## SiO₂/HfO₂ (amorphous, oxide dipole layer with Lu/U = 50/50)
ML-DFT (r2SCAN) results
remark: a learned potential made the glass; this method failed a lab check; the HfO2 is largely crystalline
threshold voltage shift ΔVth: -0.10 V

## SiO₂/HfO₂ (amorphous, oxide dipole layer with Dy/Bi = 75/25)
ML-DFT (r2SCAN) results
remark: a learned potential made the glass; this method failed a lab check; the HfO2 is largely crystalline
threshold voltage shift ΔVth: -0.52 V

## SiO₂/HfO₂ (amorphous, oxide dipole layer with Nb/Y = 50/50)
ML-DFT (r2SCAN) results
remark: a learned potential made the glass; this method failed a lab check; the HfO2 is largely crystalline
threshold voltage shift ΔVth: -0.20 V

## SiO₂/HfO₂ (amorphous, oxide dipole layer with Sc/Al = 75/25)
ML-DFT (r2SCAN) results
remark: a learned potential made the glass; this method failed a lab check; the HfO2 is largely crystalline
threshold voltage shift ΔVth: -0.07 V